Machine-learning estimates, not calculations

Within surrogate HSE06 hybrid DFT, the C-Be pair (C<sub>O</sub>–Be<sub>Al</sub>) in θ-Al<sub>2</sub>O<sub>3</sub> is found to have a binding energy for Fermi energy at mid-gap (energy cost of separating the pair) of -0.02 eV.
Within surrogate HSE06 hybrid DFT, the In-Cd pair (In<sub>Ge</sub>–Cd<sub>Ge</sub>) in rutile GeO<sub>2</sub> is found to have a binding energy for Cd<sub>Ge</sub><sup>1+</sup> + In<sub>Ge</sub><sup>0</sup> ⇌ (Cd<sub>Ge</sub>-In<sub>Ge</sub>)<sup>1+</sup> (energy cost of separating the pair) of 0.5 eV.
Within ML-estimated HSE06 hybrid DFT, the Li-C pair (Li<sub>i</sub>–C<sub>i</sub>) in 2H-AlN is found to have a binding energy for C<sub>i</sub><sup>4+</sup> + Li<sub>i</sub><sup>1+</sup> ⇌ (C<sub>i</sub>-Li<sub>i</sub>)<sup>5+</sup> (energy cost of separating the pair) of -1.64 eV.
The F-Co pair (F<sub>i</sub>–Co<sub>i</sub>) in HfZrO<sub>4</sub> in Pc (chemically ordered alloy) was studied in ML-predicted HSE06 hybrid DFT, where its binding energy for Co<sub>i</sub><sup>3+</sup> + F<sub>i</sub><sup>0</sup> ⇌ (Co<sub>i</sub>-F<sub>i</sub>)<sup>3+</sup> (energy cost of separating the pair) equals 0.57 eV.